Approximate values from a learned model (not calculations)

Calculations on a (101)-oriented tetragonal NaSr<sub>4</sub>LaSe<sub>6</sub> surface (space group I4<sub>1</sub>/amd) with ML-r²SCAN yield a surface energy per unit area of 0.54 J/m2. With ML-r²SCAN, we obtain for triclinic HfTi<sub>6</sub>CoAs<sub>4</sub>N<sub>4</sub> (space group P1) a bulk modulus K of 165 GPa. Calculations on monoclinic Ra<sub>7</sub>As<sub>4</sub>O (space group C2/m) with ML-r2SCAN+rVV10 yield an effective mass of electrons of 0.30 m₀. With ML-r²SCAN, we obtain for a neutral Ga vacancy in Zr10AlTl6Ga6 (space group P63mc) (Ga-rich) an E<sub>f</sub> of 2.25 eV.